# Machine-learning estimates (not calculations)

* Ag1 O6 S2 Yb1 (space group #15): ML-r2SCAN meta-GGA estimated derivative of the smallest direct gap with respect to ln V -0.4 eV
* Al4Ga7Sb5P6 (space group C2): ML-HSE06 hybrid DFT estimated Eg (with SOC) 1.4 eV
* Hf1 Rh6 Sn1 (space group #123): ML-r2SCAN meta-GGA transverse contraction ratio 0.30
* Be1 Ti2 Zr1 (space group #123): ML-r2SCAN meta-GGA 450 nm reflectance 54 %
* In2 Rb1 Te4 Tl1 (space group #124): ML-r2SCAN+rVV10 E 34 GPa
* Mg1 Sb2 Se4 (space group #12): ML-r2SCAN+rVV10 and r2SCAN hole Fröhlich parameter αh 1.3
* Co1 Ge2 Mn3 P4 (space group #164): ML-r2SCAN meta-GGA absorption cross section per unit volume of a small sphere in water from 400 to 700 nm 13 μm²/μm³
* Ga2 In3 P2 S6 Ta3 (space group #112): ML-r2SCAN+rVV10 cohesion energy 4.8 eV per atom
* AlGaAs (Al content 62.5%)–AlGaAs (Al content 93.75%) heterointerface, coherently strained to (001)-oriented Al0.75Ga0.25As: ML-HSE06 + spin-orbit coupling estimated band gap Eg of Al0.625Ga0.375As 2.0 eV
* Co1 Mo1 Y1 (space group #74): ML-r2SCAN meta-GGA opaque-surface solar absorptance α_sol 38 %
* Li6Ti2Ga2AgRh5 (space group Cmmm): ML-r2SCAN meta-GGA ρ0λ product 24 ×10⁻¹⁶ Ω m²
* Mg2Sr4N3I3 (space group P-3m1): ML-r2SCAN+rVV10 heat of formation with spin-orbit effects included -1.3 eV per atom